Q: What does ML-r²SCAN give for RbPdCr4Se8 (rubidium palladium chromium selenide) in No. 160 (remark: probably metallic, and in good metals electrons carry most of the heat)?
A: The minimum lattice thermal conductivity κ_min is 0.478 W/mK.

Task: estimate the ML-r²SCAN result for intermetallic VMo5Al2 in No. 115 (remark: probably metallic, and in good metals electrons carry most of the heat).
Answer: minimum lattice thermal conductivity κ_min 1.36 W/mK

Task: estimate the ML-r²SCAN result for Zr2NbGa2 in P41 (remark: probably metallic, and in good metals electrons carry most of the heat).
Answer: minimum lattice thermal conductivity κ_min 0.96 W/mK

Q: What does ML-r²SCAN give for AuCuCoTlS4 in No. 194?
A: The minimum lattice thermal conductivity κ_min is 0.538 W/mK.

Q: What does ML-r²SCAN give for intermetallic Nb6SnBi in No. 200 (remark: probably metallic, and in good metals electrons carry most of the heat)?
A: The minimum lattice thermal conductivity κ_min is 0.757 W/mK.

Task: estimate the ML-r²SCAN result for Y2Ru2In in C2/c (remark: probably metallic, and in good metals electrons carry most of the heat).
Answer: minimum lattice thermal conductivity κ_min 0.631 W/mK

Task: estimate the ML-r²SCAN result for Ca4Pt4O11 (calcium platinum oxide) in No. 6.
Answer: minimum lattice thermal conductivity κ_min 1.12 W/mK

Q: What does ML-r²SCAN give for Ca3Ge4Pt9Se6S12 in Pmma?
A: The minimum lattice thermal conductivity κ_min is 0.563 W/mK.

Q: What does ML-r²SCAN+rVV10 give for Ba2HfSe4 (barium hafnium selenide) in No. 55?
A: The minimum lattice thermal conductivity κ_min is 0.429 W/mK.

Task: estimate the ML-r²SCAN result for CaCu2SbAs in R3 (remark: probably metallic, and in good metals electrons carry most of the heat).
Answer: minimum lattice thermal conductivity κ_min 0.595 W/mK

Task: estimate the ML-r²SCAN result for MgPdB4 in Pbam (remark: probably metallic, and in good metals electrons carry most of the heat).
Answer: minimum lattice thermal conductivity κ_min 2.16 W/mK

Q: What does ML-r²SCAN give for Ca2TiIr4Ge3 in P-4m2 (remark: probably metallic, and in good metals electrons carry most of the heat)?
A: The minimum lattice thermal conductivity κ_min is 0.747 W/mK.

Q: What does ML-r²SCAN give for Cs2ZrO3 in Pnma?
A: The minimum lattice thermal conductivity κ_min is 0.487 W/mK.

Task: estimate the ML-r²SCAN result for intermetallic RhPtCu2 in No. 6 (remark: probably metallic, and in good metals electrons carry most of the heat).
Answer: minimum lattice thermal conductivity κ_min 0.96 W/mK

Task: estimate the ML-r²SCAN result for intermetallic Pd5Pt6Au5 in No. 5 (remark: probably metallic, and in good metals electrons carry most of the heat).
Answer: minimum lattice thermal conductivity κ_min 0.613 W/mK

Task: estimate the ML-r²SCAN result for GaZnAl4Ge4Se2 in No. 8.
Answer: minimum lattice thermal conductivity κ_min 0.706 W/mK

Task: estimate the ML-r²SCAN result for Pt4In3Nb2Zr26Mg in No. 166 (remark: probably metallic, and in good metals electrons carry most of the heat).
Answer: minimum lattice thermal conductivity κ_min 0.661 W/mK

Q: What does ML-r²SCAN+rVV10 give for ordered Ba0.5Sr3.5Be7NbBi8 in No. 18?
A: The minimum lattice thermal conductivity κ_min is 0.509 W/mK.

Task: estimate the ML-r²SCAN+U result for Fe2Na2CsFr3F12 in No. 225.
Answer: minimum lattice thermal conductivity κ_min 0.614 W/mK

Q: What does ML-r²SCAN give for lithium uranate in No. 148?
A: The minimum lattice thermal conductivity κ_min is 0.95 W/mK.

Q: What does ML-r²SCAN+rVV10 give for La4H4ClCuN2O in Pmm2?
A: The minimum lattice thermal conductivity κ_min is 0.91 W/mK.

Task: estimate the ML-r²SCAN result for Mg2ZrSnO6 in R3.
Answer: minimum lattice thermal conductivity κ_min 1.79 W/mK

Q: What does ML-r²SCAN+rVV10 give for FePdSb6 (iron palladium antimonide) in No. 12 (remark: probably metallic, and in good metals electrons carry most of the heat)?
A: The minimum lattice thermal conductivity κ_min is 0.659 W/mK.

Task: estimate the ML-r²SCAN result for intermetallic Nb2PtAg in No. 119 (remark: probably metallic, and in good metals electrons carry most of the heat).
Answer: minimum lattice thermal conductivity κ_min 0.822 W/mK

Q: What does ML-r²SCAN give for Sr3MgPtO6 (strontium magnesium platinum oxide) in No. 167?
A: The minimum lattice thermal conductivity κ_min is 1.18 W/mK.

Q: What does ML-r²SCAN+U give for CuMnSc2O6 (copper manganese scandium oxide) in No. 146?
A: The minimum lattice thermal conductivity κ_min is 1.75 W/mK.

Q: What does ML-r²SCAN give for Mg4AlAg7Au5 in Pnnm (remark: probably metallic, and in good metals electrons carry most of the heat)?
A: The minimum lattice thermal conductivity κ_min is 0.587 W/mK.

Q: What does ML-r²SCAN give for Tb2Zn6Si in P-3m1 (remark: probably metallic, and in good metals electrons carry most of the heat)?
A: The minimum lattice thermal conductivity κ_min is 0.695 W/mK.

Task: estimate the ML-r²SCAN result for Pb4NbIr2O10 in R-3m (remark: probably metallic, and in good metals electrons carry most of the heat).
Answer: minimum lattice thermal conductivity κ_min 0.820 W/mK

Task: estimate the ML-r²SCAN result for Ca3MgCu7Ge10 (calcium magnesium copper germanide) in No. 160 (remark: probably metallic, and in good metals electrons carry most of the heat).
Answer: minimum lattice thermal conductivity κ_min 0.788 W/mK

Q: What does ML-r²SCAN give for HfSc7Si3Ir7 in No. 99 (remark: probably metallic, and in good metals electrons carry most of the heat)?
A: The minimum lattice thermal conductivity κ_min is 0.91 W/mK.

Task: estimate the ML-r²SCAN result for intermetallic Ru2Ga3 in No. 139 (remark: probably metallic, and in good metals electrons carry most of the heat).
Answer: minimum lattice thermal conductivity κ_min 1.10 W/mK